Machine-learning estimates for known or invented materials (not calculations):

the 1L-Bi₂Te₃/Ir(111) interface was studied in ML-r2SCAN+rVV10 with HSE06 band edges (remark: this method failed a lab check), where its electron barrier equals -0.59 eV.
the 1L-GaTe/WSi₂(110) interface was studied in ML-r2SCAN+rVV10 with HSE06 band edges (remark: this method failed a lab check), where its electron barrier equals 0.52 eV.
monolayer GeSe on Ir(110) was studied in ML-r2SCAN+rVV10 with HSE06 band edges (remark: this method failed a lab check), where its electron barrier equals 0.83 eV.
the 1L-WSSe (S side down)/Ti₃C₂Cl₂ interface was studied in ML-r2SCAN+rVV10 with HSE06 band edges (remark: this method failed a lab check), where its electron barrier equals 0.62 eV.
Within ML-r2SCAN+rVV10 with HSE06 band edges, monolayer HfSe2 on ZrSiSe (remark: this method failed a lab check) is found to have an electron barrier of 0.31 eV.
Within ML-r2SCAN+rVV10 with HSE06 band edges, the 1L-BiOI/Sn(101) interface (remark: this method failed a lab check) is found to have an electron barrier of -0.37 eV.
the 1L-SnO/In(001) interface was studied in ML-r2SCAN+rVV10 with HSE06 band edges (remark: this method failed a lab check), where its electron barrier equals 1.67 eV.
monolayer SnSe2 on Ir(110) was studied in ML-r2SCAN+rVV10 with HSE06 band edges (remark: this method failed a lab check), where its electron barrier equals 0.27 eV.
Within ML-r2SCAN+rVV10 with HSE06 band edges, monolayer Sb2Te3 on Ag(111) (remark: this method failed a lab check) is found to have an electron barrier of -0.32 eV.
monolayer MoTe2 on CoSi2(110) was studied in ML-r2SCAN+rVV10 with HSE06 band edges (remark: this method failed a lab check), where its electron barrier equals 0.57 eV.
Within ML-r2SCAN+rVV10 with HSE06 band edges, monolayer arsenene on CoSi2(110) (remark: this method failed a lab check) is found to have an electron barrier of 0.74 eV.
the 1L-MoSe₂/Ti₂CCl₂ interface was studied in ML-r2SCAN+rVV10 with HSE06 band edges (remark: this method failed a lab check), where its electron barrier equals 0.92 eV.
monolayer MoSi2N4 on Td-WTe2 was studied in ML-r2SCAN+rVV10 with HSE06 band edges (remark: this method failed a lab check), where its electron barrier equals 0.95 eV.
the 1L-SnSe₂/Ca₂N interface was studied in ML-r2SCAN+rVV10 with HSE06 band edges (remark: this method failed a lab check), where its electron barrier equals 0.00 eV.
Within ML-r2SCAN+rVV10 with HSE06 band edges, monolayer MoSSe (S side down) on Al(111) (remark: this method failed a lab check) is found to have an electron barrier of 0.28 eV.
the 1L-α-In₂Se₃ (tetrahedral In down)/Re(0001) interface was studied in ML-r2SCAN+rVV10 with HSE06 band edges (remark: this method failed a lab check), where its electron barrier equals 0.14 eV.
Within ML-r2SCAN+rVV10 with HSE06 band edges, the 1L-SnO/Ti₂CCl₂ interface (remark: this method failed a lab check) is found to have an electron barrier of 2.63 eV.
monolayer BiOBr on Al(100) was studied in ML-r2SCAN+rVV10 with HSE06 band edges (remark: this method failed a lab check), where its electron barrier equals -0.30 eV.
the 1L-GaSe/Ga(010) interface was studied in ML-r2SCAN+rVV10 with HSE06 band edges (remark: this method failed a lab check), where its electron barrier equals 1.03 eV.
Within ML-r2SCAN+rVV10 with HSE06 band edges, the 1L-MoSSe (Se side down)/RhTe₂ interface (remark: this method failed a lab check) is found to have an electron barrier of 1.19 eV.
monolayer ZrSe2 on Nb(110) was studied in ML-r2SCAN+rVV10 with HSE06 band edges (remark: this method failed a lab check), where its electron barrier equals 0.35 eV.
the 1L-InSe/TiTe₂ interface was studied in ML-r2SCAN+rVV10 with HSE06 band edges (remark: this method failed a lab check), where its electron barrier equals 0.92 eV.
monolayer HfSe2 on Au(110) was studied in ML-r2SCAN+rVV10 with HSE06 band edges (remark: this method failed a lab check), where its electron barrier equals 0.23 eV.
the 1L-SnSe₂/PtTe interface was studied in ML-r2SCAN+rVV10 with HSE06 band edges (remark: this method failed a lab check), where its electron barrier equals 0.17 eV.
monolayer BiOCl on Co(10-10) was studied in ML-r2SCAN+rVV10 with HSE06 band edges (remark: this method failed a lab check), where its electron barrier equals -0.36 eV.
the 1L-antimonene/Mo(111) interface was studied in ML-r2SCAN+rVV10 with HSE06 band edges (remark: this method failed a lab check), where its electron barrier equals 1.03 eV.
Within ML-r2SCAN+rVV10 with HSE06 band edges, the 1L-MoSSe (Se side down)/HfTe₂ interface (remark: this method failed a lab check) is found to have an electron barrier of 1.21 eV.
monolayer ZrS3 on Td-MoTe2 was studied in ML-r2SCAN+rVV10 with HSE06 band edges (remark: this method failed a lab check), where its electron barrier equals 0.25 eV.
monolayer PtSe2 on Ru(10-10) was studied in ML-r2SCAN+rVV10 with HSE06 band edges (remark: this method failed a lab check), where its electron barrier equals 1.32 eV.
the 1L-GaSe/Ta(110) interface was studied in ML-r2SCAN+rVV10 with HSE06 band edges (remark: this method failed a lab check), where its electron barrier equals 1.61 eV.
Within ML-r2SCAN+rVV10 with HSE06 band edges, monolayer HfSe2 on Tl(0001) (remark: this method failed a lab check) is found to have an electron barrier of 0.18 eV.
monolayer ZrNCl on TiN(110) was studied in ML-r2SCAN+rVV10 with HSE06 band edges (remark: this method failed a lab check), where its electron barrier equals -0.17 eV.